Crystal, Method, Remark, VBO (film − the substrate) [eV]
"AgCoO2(0001)/SrTiO3(100), coincidence cell 2", ML-r2SCAN+rVV10 with HSE06 band edges, -, 1.58
PrOBr(001)/cubic LaAlO3(110), ML-r2SCAN+rVV10 with HSE06 band edges, 4f levels left out, -0.34